Surrogate-model predictions

ML-HSE06 gives the nearest-neighbour pair of an extra Co atom between lattice sites and a single Ga atom replacing Si in 4H-SiC (space group P63mc) a binding energy when E_F lies at mid-gap of 0.75 eV.
ML-HSE06 gives the nearest-neighbour pair of a single Ti atom replacing Hf and Be at an interstitial site in monoclinic HfO2 (space group P21/c) a binding energy (positive if they attract) (Ti_Hf(0) + Be_i(+2) → Ti_Hf–Be_i(+2)) of 0.41 eV.
ML-HSE06 gives the La_In-N_O complex in InGaZnO4 (space group P2/m) (an ordered alloy) a binding energy evaluated at the valence band's top of -0.34 eV.
ML-predicted HSE06 gives the Cd_Al-N_i pair in α-Al2O3 a neutral complex dissociation energy of 2.51 eV.